Fe2CrEr9Tb9Te6 [P-62m] by ML-r2SCAN (remark: 4f moments left out) => largest atomic moment 3.1 μB